Neural-network predictions

Calculations on In₂Rb₃S₃ScSe₃ in C2/m with ML-r2SCAN yield a G-modulus of 17.0 GPa.